Machine-learning estimates, not calculations

formula & theory & remark & W_sep [J/m^2] \\
\hline
Fm-3m Ag(111) on P43212 ZnP2(001) & ML-estimated r2SCAN+rVV10 & this method failed a lab check: work of separation & 1.14 \\
Pm-3m NdCd(110) on P4/mmm Ba2Nb5O9(001) & ML-estimated r2SCAN+rVV10 & - & 1.64 \\
ScAl3(111) (Pm-3m)/TiSi2(010) (Cmcm) interface & ML-estimated r2SCAN+rVV10 & - & 2.82 \\
Ta2C(0001) (P-3m1)/YPt2(110) (Fd-3m) interface & ML-estimated r2SCAN+rVV10 & - & 4.45 \\
Pmmn Cu3Sn(100) on R-3m Ge4As2Te7(0001) & ML-estimated r2SCAN+rVV10 & this method failed a lab check: work of separation & 0.68 \\
HfO2(011) (Pbca)/YTaO4(001) (P2/c) interface & ML-estimated r2SCAN+rVV10 & - & 1.88 \\
TiB2(0001) (P6/mmm)/CoSn2(100) (I4/mcm) interface & ML-estimated r2SCAN+rVV10 & - & 3.08 \\
Ti2O(0001) (P-3m1)/Co(0001) (P63/mmc) interface & ML-estimated r2SCAN+rVV10 & - & 5.46 \\
P4132 Nb3Al2C(100) on I4/mmm In(001) & ML-estimated r2SCAN+rVV10 & - & 2.42 \\
Pd3Sn(100) (Pm-3m)/Ni2In3(01-11) (P-3m1) interface & ML-estimated r2SCAN+rVV10 & - & 2.93 \\
BaPd(111) (Cmcm)/YCo5(11-21) (P6/mmm) interface & ML-estimated r2SCAN+rVV10 & - & 2.29 \\
P4/mcc NbTe4(111) on P212121 BaSiO3(001) & ML-estimated r2SCAN+rVV10 & this method failed a lab check: work of separation & 0.31 \\
PdCoO2(01-12) (R-3m)/RuO2(100) (P42/mnm) interface & ML-estimated r2SCAN+rVV10 & - & 1.69 \\
TaO2(100) (P42/mnm)/PdCu3(110) (Pm-3m) interface & ML-estimated r2SCAN+rVV10 & - & 1.01 \\
Pnma Sr2Si(001) on R-3 TiNb3O6(10-11) & ML-estimated r2SCAN+rVV10 & - & 1.32 \\
ZrC(100) (Fm-3m)/Nb3B4(101) (Immm) interface & ML-estimated r2SCAN+rVV10 & - & 3.03 \\
Cmcm BaPd(010) on R-3m Ti5Al2C3(0001) & ML-estimated r2SCAN+rVV10 & - & 1.89 \\
P4/mmm MnPt(110) on Fm-3m PtIn2(110) & ML-estimated r2SCAN+rVV10 & - & 2.62 \\
LaMg(111) (Pm-3m)/LaGa2(0001) (P6/mmm) interface & ML-estimated r2SCAN+rVV10 & - & 2.34 \\
PbS(100) (Fm-3m)/ThOSe(001) (P4/nmm) interface & ML-estimated r2SCAN+rVV10 & - & 0.69 \\
ZrAl3(001) (I4/mmm)/ScAl3(100) (Pm-3m) interface & ML-estimated r2SCAN+rVV10 & - & 3.35 \\
RbIO3(11-20) (R3m)/ScNiSb(110) (F-43m) interface & ML-estimated r2SCAN+rVV10 & - & 2.71 \\
CdP2(100) (Pna21)/AlInN2(010) (Pmc21) [wurtzite (10-10)] interface & ML-estimated r2SCAN+rVV10 & - & 1.67 \\
PdCoO2(01-12) (R-3m)/Lu(0001) (P63/mmc) interface & ML-estimated r2SCAN+rVV10 & - & 4.34 \\